Rough figures, taken from calculations and perturbed at random.

The approximate r2SCAN shift in band alignment of In<sub>0.25</sub>Ga<sub>0.75</sub>As with respect to GaAs for the In<sub>0.25</sub>Ga<sub>0.75</sub>As/GaAs(001) heterojunction with an interfacial N_As defect (0.78×10¹⁴ per cm²) is about 0.0 eV.
We report the approximate HSE06 change in ΔE<sub>v</sub> and ΔE<sub>c</sub> (Si<sub>0.75</sub>Ge<sub>0.25</sub> − Si) for Pb replacing Ge or Si at the interface between Si<sub>0.75</sub>Ge<sub>0.25</sub> and the Si(001) substrate (1.69×10¹⁴ per cm²) (remark: the alloy is an ordered stand-in) as 0.02 eV.
The approximate r2SCAN prediction for the shift in band alignment of In<sub>0.25</sub>Ga<sub>0.75</sub>N with respect to GaN of aluminum sitting on gallium or indium sites where the In<sub>0.25</sub>Ga<sub>0.75</sub>N layer meets the underlying GaN(0001) (0.71×10¹⁴ per cm²) is about 0.01 eV.
The short answer is that the approximate HSE06 shift in band alignment of In<sub>0.5</sub>Al<sub>0.5</sub>As with respect to InP for bismuth sitting on arsenic or phosphorus sites where the In<sub>0.5</sub>Al<sub>0.5</sub>As layer meets the underlying InP(001) (1.43×10¹⁴ per cm²) is about 0.00 eV.
The approximate HSE06 prediction for the shift in band alignment of In<sub>0.5</sub>Al<sub>0.5</sub>P with respect to In<sub>0.5</sub>Ga<sub>0.5</sub>P of the In<sub>0.5</sub>Al<sub>0.5</sub>P/In<sub>0.5</sub>Ga<sub>0.5</sub>P(001) heterojunction with an interfacial O_P defect (1.55×10¹⁴ per cm²) is about 0.00 eV.
For S in place of Ge at the interface of GaAs on Ge(001) (1.55×10¹⁴ per cm²), we find the approximate HSE06 change in ΔE<sub>v</sub> and ΔE<sub>c</sub> (GaAs − Ge) to be 0.46 eV.
For scandium sitting on aluminum or gallium sites where the AlAs layer meets the underlying GaAs(001) (0.78×10¹⁴ per cm²), approximate r2SCAN gives the shift in band alignment of AlAs with respect to GaAs as 0.0 eV.
Next is the Al<sub>0.5</sub>Ga<sub>0.5</sub>As/GaAs(001) heterojunction with an interfacial P_As defect (1.56×10¹⁴ per cm²), where approximate r2SCAN puts the shift in band alignment of Al<sub>0.5</sub>Ga<sub>0.5</sub>As with respect to GaAs at 0.0 eV.
For scandium sitting on aluminum or gallium sites where the Al<sub>0.5</sub>Ga<sub>0.5</sub>As layer meets the underlying GaAs(001) (1.56×10¹⁴ per cm²), we find the approximate r2SCAN shift in band alignment of Al<sub>0.5</sub>Ga<sub>0.5</sub>As with respect to GaAs to be about 0.02 eV.
